Y4InSn3 in Pmm2 was studied in ML-DFT-r2SCAN, where its elastic constant (C13) equals 30 GPa. Ga3Au2Ag in P4/mmm was studied in ML-DFT-r2SCAN, where its Young's modulus equals 37.5 GPa.